Values estimated by a neural network for known or invented materials (not simulated directly):

According to ML-HSE06 on a learned potential's paths, migration of the O vacancy in FeBi₂O₄ [P4/ncc] (ion charge: -2, path: the easiest) has a migration barrier of 0.5 eV.
According to ML-r2SCAN on a learned potential's paths, interstitial Ga (Gaᵢ) diffusion in MgGa₂SiS₄ [Pmn2₁] (ion charge: 1, path: the easiest) has a migration barrier of 0.5 eV.
At the ML-r2SCAN+rVV10 on a learned potential's paths level, interstitial Ba (Baᵢ) diffusion in Ba₅GeSO₂ [Pnma] (ion charge: 2, path: the easiest) shows a migration barrier of 0.3 eV.
According to ML-r2SCAN+U on a learned potential's paths, V migration by the vacancy mechanism in Zn5Ni24VO30 [C2/m] (charge: 3, path: the easiest) has a migration barrier of 2.9 eV.
According to ML-HSE06 on a learned potential's paths, migration of the Cu vacancy in AlZn₂CuSe₄ [I-42m] (ion charge: 2, path: the easiest) has a migration barrier of 1.3 eV.
At the ML-r2SCAN on a learned potential's paths level, S migration by the vacancy mechanism in AgScHf2S6 [P-31m] (charge: -2, path: the easiest) shows a migration barrier of 1.3 eV.
At the ML-HSE06 on a learned potential's paths level, interstitial Hf (Hfᵢ) diffusion in Hf₂Sc₂Ba₄O₁₁ [Ima2] (ion charge: 1, path: the easiest) shows a migration barrier of 1.6 eV.
According to ML-r2SCAN on a learned potential's paths, migration of the O vacancy in CuBeO₂ [Cmcm] (ion charge: -2, path: the easiest) has a migration barrier of 1.3 eV.
According to ML-r2SCAN on a learned potential's paths, migration of the Cu vacancy in Cu₂Nb₂B [C2/c] (path: the easiest) has a migration barrier of 0.9 eV.
According to ML-r2SCAN on a learned potential's paths, migration of the Ra vacancy in TiRaO₃ [P4mm] (ion charge: 2, path: the easiest) has a migration barrier of 4.1 eV.
At the ML-HSE06 on a learned potential's paths level, migration of the Sr vacancy in Ga₄SrO₇ [C2/c] (ion charge: 2, path: the easiest) shows a migration barrier of 3.5 eV.
At the ML-r2SCAN+rVV10 on a learned potential's paths level, migration of the Ba vacancy in CuBa₆Sb₂ [P-62m] (path: the easiest) shows a migration barrier of 0.5 eV.
According to ML-r2SCAN on a learned potential's paths, migration of the Ag vacancy in LiAgO₂ [R-3m] (ion charge: 1, path: the easiest) has a migration barrier of 0.9 eV.
At the ML-r2SCAN+rVV10 on a learned potential's paths level, interstitial S (Sᵢ) diffusion in TaK₃S₄ [I-43m] (path: the easiest) shows a migration barrier of 0.5 eV.
According to ML-r2SCAN on a learned potential's paths, migration of the Se vacancy in Ge₅Se₆ [R-3m] (path: the easiest) has a migration barrier of 0.9 eV.
According to ML-r2SCAN+U on a learned potential's paths, interstitial Mn (Mnᵢ) diffusion in V₂MnSO₃ [Cmme] (ion charge: 2, path: the easiest) has a migration barrier of 1.1 eV.